Properties predicted by machine learning for possibly hypothetical materials (not first-principles results).

Calculations on CsRhCl4 (C2/c) with ML-r²SCAN+rVV10 yield a lattice vibrational free energy at 200 K of 3.3 meV/atom.
With ML-r²SCAN+U, we obtain for IrCrCaO₄ (Imma) a lattice vibrational free energy at 200 K of 60.2 meV/atom.
Calculations on YMnGe (Pnma) with ML-r²SCAN yield a lattice vibrational free energy at 200 K of 5.4 meV/atom.
With ML-r²SCAN, we obtain for V₂AlSr₃N₅ (Cmcm) a lattice vibrational free energy at 200 K of 49.9 meV/atom.
Calculations on Ga₂Mn₂Ca₄GeS₁₂ (P-1) with ML-r²SCAN+rVV10 yield a lattice vibrational free energy at 200 K of 19.6 meV/atom.
With ML-r²SCAN, we obtain for CoNiTe₂ (P-3m1) a lattice vibrational free energy at 200 K of -1.4 meV/atom.
Calculations on TiIn₂MgO₆ (R3) with ML-r²SCAN+U yield a lattice vibrational free energy at 200 K of 57.9 meV/atom.
With ML-r²SCAN, we obtain for BiNdLa₂O₆ (P2₁/c) a lattice vibrational free energy at 200 K of 26.0 meV/atom.